ML estimates (not calculations)

cadmium tetraphosphide (space group P2$_{1}$/c), point defect Si$_{\mathrm{P}}$ by ML-r²SCAN with HSE06 band edges (remark: further charges may be stable) => (0/-1) charge transition level above the VBM 0.0 eV
indium(III) nitride (space group P6$_{3}$mc), point defect Zn$_{\mathrm{In}}$ by ML-r²SCAN with HSE06 band edges (remark: further charges may be stable) => (0/-1) charge transition level above the VBM 0.1 eV
ordered Ga$_{0.5}$Al$_{1.5}$O$_{3}$ (space group R$\bar{3}$), point defect Ti$_{\mathrm{Al}}$ by ML-r²SCAN with HSE06 band edges (remark: further charges may be stable) => (0/-1) charge transition level above the VBM 6.2 eV
AlSbSe (space group Pm), Se vacancy by ML-r²SCAN+rVV10 with HSE06 band edges (remark: further charges may be stable) => (0/-1) charge transition level above the VBM 1.3 eV
CuY$_{3}$AsS$_{7}$ (space group P6$_{3}$), point defect Sb$_{\mathrm{S}}$ by ML-DD-RSH-CAM (remark: further charges may be stable) => (0/-1) charge transition level above the VBM 1.3 eV
Nb$_{2}$ZrCdO$_{8}$ (space group P2), point defect H$_{\mathrm{i}}$ by ML-r²SCAN with HSE06 band edges (remark: further charges may be stable) => (0/-1) charge transition level above the VBM 4.4 eV
Ga$_{3}$AgAs$_{2}$Se$_{2}$ (space group P$\bar{4}$m2), point defect N$_{\mathrm{Se}}$ by ML-r²SCAN with HSE06 band edges (remark: further charges may be stable) => (0/-1) charge transition level above the VBM 0.2 eV
ordered Cd$_{0.5}$Zn$_{0.5}$Te (space group R3m), point defect Li$_{\mathrm{Cd}}$ by ML-HSE06 (remark: further charges may be stable) => (0/-1) charge transition level above the VBM 0.1 eV
Sn$_{2}$BaF$_{6}$ (space group P$\bar{1}$), point defect Sb$_{\mathrm{Sn}}$ by ML-DD-RSH-CAM (remark: further charges may be stable) => (0/-1) charge transition level above the VBM 4.3 eV
SrAg$_{2}$GeS$_{4}$ (space group I$\bar{4}$), point defect Mg$_{\mathrm{Ge}}$ by ML-r²SCAN with HSE06 band edges (remark: further charges may be stable) => (0/-1) charge transition level above the VBM 0.3 eV
Sr$_{3}$P$_{14}$ (space group P2$_{1}$/c), point defect C$_{\mathrm{P}}$ by ML-r²SCAN with HSE06 band edges (remark: further charges may be stable) => (0/-1) charge transition level above the VBM 0.8 eV
CuSr$_{2}$O$_{2}$Br (space group R$\bar{3}$m), point defect Co$_{\mathrm{O}}$ by ML-r²SCAN with HSE06 band edges (remark: further charges may be stable) => (0/-1) charge transition level above the VBM 3.1 eV